Rough figures, taken from calculations and perturbed at random

alpha-Al2O3, Ga on Al's site next to Ge on Al's site
functional: approximate HSE06
energy gain upon Ga_Al(0) + Ge_Al(+1) → Ga_Al–Ge_Al(+1): -0.17 eV

monoclinic HfO2, Mg occupying one Hf site immediately neighbouring F at a site normally held by O
functional: approximate HSE06
neutral-state association energy: 5.39 eV

monoclinic ZrO2 [P21/c], nearest-neighbor pair of F in place of one O atom and Al at a Zr site
functional: approximate HSE06
binding energy evaluated at the conduction band's bottom: 0.46 eV

tetragonal SrTiO3 [I4/mcm], substitutional Sc on the Ti sublattice beside an Al_Ti substitution
functional: approximate HSE06
remark: sensitive to the host's soft mode; the perfect host can distort, which the reference lacks; the host may rearrange around Al_Ti–Sc_Ti(0)
binding energy for E_F pinned at the host's own trapped hole's level: 0.48 eV

bixbyite In2O3, missing O atom beside Ti in place of one In atom
functional: approximate HSE06
pair binding energy for a Fermi level at the conduction band's bottom: 0.11 eV

cubic diamond (C), single P atom replacing C directly beside one S atom in place of a host C atom
functional: approximate HSE06
binding energy (attraction positive) for P_C(0) + S_C(-1) → P_C–S_C(-1): 2.36 eV

wurtzite GaN [P63mc], Sc substituting for Ga beside an Al atom occupying a Ga site
functional: approximate HSE06
complex binding energy with E_F at the conduction band's bottom: -0.14 eV

beta-Si3N4 [P63/m], substitutional Hf on the Si site with a single N vacancy as its nearest neighbour
functional: approximate HSE06
binding energy associated with Hf_Si(0) + v_N(0) → Hf_Si–v_N(0): 1.76 eV